Machine-learning estimates, not calculations

ML-predicted r2SCAN+rVV10 gives orthorhombic SrHfO₃(010) on top of monoclinic AlNbO₄(001) a separation work of 1.48 J/m². ML-predicted r2SCAN+rVV10 gives Fm-3m LaMg3(111) on Fd-3m HfW2(111) a separation work of 3.95 J/m². ML-predicted r2SCAN+rVV10 predicts that P63/mmc MnSb(10-11) on P63/mcm Sc5Si3(0001) has a separation work of 2.48 J/m². ML-predicted r2SCAN+rVV10 predicts that orthorhombic RbO(011) on top of tetragonal GeO₂(100) has a separation work of 0.57 J/m². ML-predicted r2SCAN+rVV10 predicts that orthorhombic Ru₅Si₃(010) on top of rhombohedral Ni₃Se₂(101̄1) has a separation work of 2.31 J/m². ML-predicted r2SCAN+rVV10 gives cubic BAs(111)A on top of hexagonal MoTe₂(0001) a separation work of 0.37 J/m². ML-predicted r2SCAN+rVV10 gives delafossite PtCoO₂(011̄2) on top of fcc Pt(111) a separation work of 2.51 J/m². ML-predicted r2SCAN+rVV10 predicts that B₂₇-TiB(001) on top of trigonal Co₂AlSi₂(112̄0) has a separation work of 3.61 J/m². ML-predicted r2SCAN+rVV10 gives rhombohedral Sb(0001) on top of orthorhombic Sn₂S₃(101) (remark: this method failed a lab check: work of separation) a separation work of 0.24 J/m². ML-predicted r2SCAN+rVV10 gives cubic TbHg(100) on top of rhombohedral LaCuO₃(112̄0) a separation work of 5.56 J/m². ML-predicted r2SCAN+rVV10 gives tetragonal TaO₂(110) on top of trigonal AgScSe₂(101̄2) (remark: this method failed a lab check: work of separation) a separation work of 0.88 J/m². ML-predicted r2SCAN+rVV10 gives cubic CsPbBr₃(100) on top of monoclinic SrBi₂O₄(100) a separation work of 0.3 J/m².